Neural-network predictions for materials that may not exist

When the I impurity in Au at T = 550 K is calculated with ML-r²SCAN, the free energy change per solute atom on segregation from the bulk to grain boundaries is -0.71 eV.